Rough figures, taken from calculations and perturbed at random.

Within the approximate r2SCAN approximation, the transition level above valence band (+4/0) for a nearest-neighbor $\mathrm{V_{O}}$–$\mathrm{C_{O}}$ pair in bixbyite indium oxide (Ia$\bar{3}$, cubic) (remark: the host may rearrange around C_O–v_O(+4)) takes the value about 1.30 eV.
The approximate r2SCAN result for the upper bound on the migration barrier (in all three dimensions) of migration of the Ni interstitial in 4H-silicon carbide (q = 0) is 2.45 eV.
[approximate r2SCAN] The shift of the band offsets (In0.5Ga0.5As less InP) for Cl_i at the In$_{0.5}$Ga$_{0.5}$As/InP(001) heterointerface (areal density 1.43 × 10¹⁴ cm⁻²) (remark: a nearly equal site gives another shift) is about -0.11 eV.
In approximate r2SCAN, the energy relative to the main interface site (in place of Si, in the interior of Si) associated with In incorporated on Ge or Si sites at the boundary between the Ge layer and the underlying Si(001) (areal density 1.69 × 10¹⁴ cm⁻²) is about 0.55 eV.
In the case of a nearest-neighbor $\mathrm{Y_{Ge}}$–$\mathrm{Al_{Ge}}$ pair in α-quartz germanium dioxide (remark: Al_Ge–Y_Ge can rearrange into a lower defect; the host may rearrange around Al_Ge–Y_Ge(+2)), the metastable transition level above valence band (+2/+1) from approximate r2SCAN is -0.73 eV.
With exchange and correlation described by approximate HSE06, the binding energy (positive if they attract) (between neutral defects) for a nearest-neighbor $\mathrm{Al_{Si}}$–$\mathrm{Al_{Si}}$ pair in zircon-type hafnium silicate is about 1.83 eV.
Entry for Ga migration by the vacancy mechanism in Rh (Fm-3m, fcc, on Rh's site, paired with a vacancy of Rh): approximate r2SCAN vacancy formation energy = 1.79 eV.
Here the migration barrier (in all three dimensions) for O migration by the interstitial mechanism in AlAs (F-43m, zinc-blende, charge 0) (remark: The program warned of excitonic_instability at the lowest form or on the highest hop, so an electronic state may not be the lowest) is given by approximate r2SCAN as about 1.18 eV.
Using approximate dielectric-dependent hybrid + spin-orbit coupling, we find that the electron barrier from the first layer into the second for SrHfO3/LaScO3 on KNbO3(001) (remark: this method failed a lab check: barrier for electrons) is 0.3 eV.
We consider an Ag$_{2}$GeO$_{3}$(010) (P2$_{1}$2$_{1}$2$_{1}$)/Si$_{2}$N$_{2}$O(110) (Cmc2$_{1}$) stack, for which the approximate r2SCAN+rVV10 with HSE06 band edges valence offset (film less substrate) is 1.00 eV.
Note that the approximate r2SCAN solute-vacancy binding energy (positive if they attract) for Ti migration by the vacancy mechanism in Cu (Fm-3m, fcc, on Cu's site, paired with a vacancy of Cu) is 0.12 eV.
At the approximate HSE06 level, the valence band offset (InAs less GaSb) for the junction between the InAs layer and the underlying (001)-oriented GaSb is about -0.5 eV.
For the upper bound on the migration barrier (in all three dimensions) of migration of the La interstitial in β-gallium oxide (q = +3) (remark: r2SCAN's barrier changed by +0.32 eV from the smaller supercell to the larger, so it may not be converged in the cell's size; In r2SCAN a form with the displaced host atom further from the guest, or the host further rearranged, lies up to 0.8 eV below the lowest compact form; The r2SCAN search in 90 sites also met a path whose top is at only about 1.1 eV), approximate r2SCAN yields about 2.48 eV.
